Approximate values from a learned model for materials that may not exist (not calculations):

compound & symmetry & theory & intrinsic resistivity at 300 K [μΩ-cm] \\
\hline
CuAu-type BiNa & - & ML-DFT-PBEsol & 17.9 \\
monoclinic YLaTeO & C2/m & ML-DFT-r2SCAN & 94 \\
tetragonal GaAu$_{4}$Pd$_{2}$ & I4/mmm & ML-DFT-r2SCAN & 6.6 \\
orthorhombic InRuLa & Pmma & ML-DFT-r2SCAN & 81 \\
monoclinic NbTa$_{2}$C & C2/m & ML-DFT-r2SCAN & 23.8 \\
hexagonal Sn$_{3}$AuNa$_{2}$ & P6$_{3}$/mmc & ML-DFT-r2SCAN & 50 \\
tetragonal Ir$_{3}$NiZn$_{4}$ & P4bm & ML-PBEsol with spin–orbit coupling & 9.0 \\
orthorhombic N$_{2}$Hg$_{3}$Sn$_{3}$ & Pmmm & ML-DFT-r2SCAN & 37.6 \\